Estimates, from a fitted model

For each compound: ML-estimated fundamental gap [eV]; ML-estimated Debye temperature θ_D [K]; ML-estimated electronic dielectric constant; ML-estimated melting point [K]; ML-estimated bulk modulus [GPa]
Bi1.97Ca0.03Se3 is 0.37 178 21.7 1000 41
CaCuSF is 3.23 380 4.82 1500 80
Cu7PbSe5I is 0.94 184 9.9 1000 54
LiCa3SbO6 is 4.73 513 3.33 2100 100
ordered MnSn0.5Ge0.5S3 is 1.93 259 6.7 1100 37
Cu1.65Ag0.2Zn0.66Cd0.44SnS4.1 is 1.41 279 7.2 1200 67
Hf0.37Ti0.63Se2 is 0.22 214 13.6 1400 39
EuInCuSe3 is 1.85 193 7.4 1200 42